Crystal	Symmetry	Case	Functional	Remark	Result
CaNdFeTiO₆	P2₁, monoclinic	-	ML-r²SCAN	-	G 92 GPa
Si8H6S4	P-1	-	ML-r2SCAN+rVV10	-	me* 0.8 m0
LaSbO₄	I4₁/a, tetragonal	Sb vacancy defect	ML-r2SCAN with HSE06 band edges	further charges may be stable	charge-state transition level (0/-) referenced to the VBM 2.5 eV
MgNiBPd9W2	C2	-	ML-r²SCAN	-	G 68 GPa
C₁₀H₁₄I₂F₅N₃V	C2/c, monoclinic	-	ML-r2SCAN+rVV10	-	me* 17 m0
β-Al₀.₅In₀.₅GaO₃/β-Al₀.₂₅Ga₁.₇₅O₃ heterojunction grown on β-Al₀.₂₅Ga₁.₇₅O₃(2̄01)	-	-	an ML model of a dielectric-dependent hybrid+SOC	this method failed a lab check	conduction band lineup (β-Al₀.₂₅Ga₁.₇₅O₃ measured from β-Al₀.₅In₀.₅GaO₃) 0.1 eV
Pd(001) in contact with PdSi(111)	-	-	ML-r2SCAN+rVV10	this method failed a lab check	work of separation W_sep 4.0 J m⁻²
GaN	P6₃mc, hexagonal	Sn-for-Ga substitution	ML-r2SCAN with HSE06 band edges	further charges may be stable	charge-state transition level (+/0) referenced to the VBM 3.2 eV
Sr₂AlNbO₆	P6₃/mmc, hexagonal	-	ML-HSE	-	estimated band gap Eg 4.1 eV
Sc₁₅Bi₆SbN₅	P3̄m1, trigonal	-	ML-r2SCAN+rVV10	-	unscreened plasma frequency 2.4 eV
Tb2S3	Amm2	-	ML-r²SCAN	without LO-TO splitting	highest optical phonon frequency at Γ 326 cm-1
CsLa(NH2)4	Cc	neutral La vacancy, La-rich	ML-r²SCAN	-	E_form 9.0 eV
a-Fe₀.₈₂Lu₀.₁₈	-	-	ML-r²SCAN	a learned potential made the glass	formation energy 0.0 eV/atom
CeCuTeS	P2₁/c, monoclinic	-	ML-r²SCAN	-	estimated band gap Eg 0.4 eV
interface between amorphous GeSiO₄ and 4H-SiC	-	-	ML-r2SCAN with hybrid band edges	a learned potential made the glass; this method failed a lab check	electron tunneling barrier 1.3 eV
non-crystalline Al₀.₄₂Ta₀.₂₃Zr₀.₂Sc₀.₁₅O₁.₈₃	-	-	ML-r2SCAN+rVV10	a learned potential made the glass	tensile modulus 131 GPa